Approximate values from a learned model for known or invented materials.

BaCu3V2O8(OH)2 [P3m1, #156] by ML-r²SCAN -> estimated band gap 1.00 eV
ScTaZr2O8 [I41/amd] by ML-HSE06 -> ε_inf 4.65
Sr2Y2TeSN2(1 0 0) [C2, #5], from the bulk band edges by ML-r²SCAN -> ionization energy 4.04 eV
Ca5Al33Zn22Ir5 [P-4n2, #118] by ML-r²SCAN -> G-modulus 62 GPa
body-centered cubic Pt, dilute solid solution of silver by ML-r²SCAN -> heat of solution ΔH_sol from the pure element 0.10 eV
In0.125Al0.6875Ga0.1875N/InxAl1−xN (x = 0.25) interface (substrate: GaN(10−10)) by ML-HSE06 with spin–orbit coupling (remark: this method failed a lab check) -> conduction-band offset (second layer minus the first layer) -0.29 eV
Ba8Zn4Ta3SbO20F4(0 0 1) [P1, #1] by ML-r2SCAN+rVV10 -> surface energy γ 1.02 J/m²
Hf0.9Ba0.1O1.9–4H-SiC interface by ML-r2SCAN with hybrid band edges (remark: a learned potential made the glass; this method failed a lab check) -> electron tunneling barrier 0.84 eV
AgGeTeSe(0 0 1) [P4mm, #99] by ML-r2SCAN+rVV10 -> surface energy γ 0.38 J/m²
BaS [P212121, #19], point defect Ba_i by ML-HSE06 (remark: further charges may be stable) -> (+/0) level relative to the valence band maximum 3.02 eV
InxAl1−xAs (x = 0.3125)/AlAs1−xSbx (x = 0.9375) interface (substrate: AlAs0.875Sb0.125(001)) by ML-HSE06 with spin–orbit coupling (remark: this method failed a lab check) -> conduction-band offset (second layer minus the first layer) -0.17 eV
amorphous In62Ga25Sn13 oxide by ML-r2SCAN+rVV10 (remark: a learned potential made the glass) -> formation energy per atom -1.83 eV/atom